WMnPt in Pnma / ML-r2SCAN / bulk modulus K: 212 GPa
Cs2ZrCl6(100)/Bi2SiO5(100) heterojunction / ML-r2SCAN+rVV10 with HSE06 band edges / valence band lineup (Cs2ZrCl6 measured from Bi2SiO5): 0.16 eV
In3PTeSe2 in Cm, monoclinic / ML-r2SCAN and r2SCAN+rVV10 / low-frequency dielectric constant: 12.3
NbGaCu2Pd in P-3, trigonal / ML-r2SCAN / estimated energy band gap: 0.00 eV
La6Ti3S14 in P3, trigonal, S-on-La antisite defect (S_La) / ML-r2SCAN with HSE06 band edges (remark: further charges may be stable) / charge-state transition level (0/−) referenced to the VBM: 0.41 eV
NiB/GaP(110) metal-semiconductor junction / ML-r2SCAN with HSE06 band edges (remark: this method failed a lab check) / barrier height ΦBn: 1.23 eV
a-SiO2/a-HfO2 (oxide layer: 75% Sr + 25% Bi) / ML-r2SCAN (remark: a learned potential made the glass; this method failed a lab check; the HfO2 is largely crystalline) / Vt shift: -1.141 V
Zr0.8Sc0.2O1.9 on 1L MoS2 / ML-r2SCAN with hybrid band edges (remark: a learned potential made the glass; this method failed a lab check) / electron barrier height: 2.04 eV
CaSn2O2Cl2 in C2/m, monoclinic / ML-HSE06 / estimated energy band gap: 3.09 eV
amorphous Fe0.64B0.2Zr0.16 / ML-r2SCAN (remark: a learned potential made the glass) / formation energy: -0.03 eV per atom
magnesium methanide in I41/amd, tetragonal / ML-r2SCAN / room-temperature resistivity: 28.4 uOhm cm
ScCrMo2P3 in Cm, monoclinic / ML-r2SCAN / estimated energy band gap: 0.00 eV
Co2NbS3 in P21/m / ML-r2SCAN+rVV10 / estimated energy band gap: 0.00 eV
BaSc3InO2 in P4/nmm, tetragonal / ML-r2SCAN / shear modulus μ: 29.4 GPa
BaTaF7 in Pa-3, cubic, O at the F position (O_F) / ML-HSE06 (remark: further charges may be stable) / charge-state transition level (0/−) referenced to the VBM: 3.86 eV
TlGa7Cr7AsSb8O48 in Cmm2, orthorhombic / ML-r2SCAN+U / bulk modulus K: 220 GPa